Predictions of a model fitted to DFT for materials that may not exist (not calculations)

| Crystal | Symmetry | Case | Functional | Remark | Result |
|---|---|---|---|---|---|
| ZrTiN | Cmmm | - | ML-DFT-r2SCAN | - | resistivity ρ at 300 K 28.9 micro-ohm cm |
| HfV2O7 | P21/c | - | an ML model of a calculation of effective masses (r²SCAN on HSE06's structure, without spin-orbit coupling) | - | avg. mh* 9.9 mₑ |
| P4/nmm ZrSiSe(001) on F-43m GaN(100), fit 2 | - | - | ML-r²SCAN+rVV10 | this method failed a lab check | W_sep 1.47 J/m2 |
| gallium antimonide | No. 216 | (1 0 0) facet | ML-DFT-r2SCAN | - | ionisation energy 4.64 eV |
| glassy 46.7ZrO2-44.6SiO2-8.7Y2O3 (mol%) | - | - | ML-DFT-r2SCAN | a learned potential made the glass | ε(0) 12.8 |
| Sr16Ni15TiO48 | No. 8 | - | ML-r²SCAN+U | - | shear elastic modulus 45.8 GPa |
| tetragonal Sr4As2O (001)/orthorhombic Sb2Se3 (100) | - | - | ML-r²SCAN+rVV10 with HSE06 band edges | - | VBM of Sr4As2O relative to Sb2Se3 0.79 eV |
| La3Nb3GePt3WO23 | No. 2 | at T = 300 K | ML-DFT-r2SCAN | - | kL (no isotope scattering) 3.4 W/(m K) |
| La3CSb | No. 63 | (0 1 0) facet | ML-DFT-r2SCAN | - | surface energy σ 0.65 J/m2 |
| amorphous HfS2 on monolayer WS2 | - | - | ML-r²SCAN with hybrid band edges | a learned potential made the glass; this method failed a lab check | CBM of HfS2 relative to WS2 0.88 eV |
| Na6MgF8 | Fm-3m | interstitial F | ML-r²SCAN with HSE06 band edges | further charges may be stable | (1+/0) donor level above the valence band 1.08 eV |
| C2ClO2F | R-3 | - | ML-r²SCAN+U | without LO-TO splitting | highest Γ-point phonon frequency 1584 cm⁻¹ |
| RbCu3Te2 | No. 12 | - | ML-HSEsol | - | predicted bandgap 1.35 eV |
| Co3Ni2Rh | No. 70 | - | ML-DFT-HSE06 | - | predicted bandgap 0.00 eV |
| Ca2In2Bi3 | No. 12 | - | ML-DFT-r2SCAN | - | resistivity ρ at 300 K 87 micro-ohm cm |
| monolayer WSSe (Se side down) on Tl(0001) | - | - | ML-r²SCAN+rVV10 | - | work of adhesion W_adh for rigid separation 0.41 J/m2 |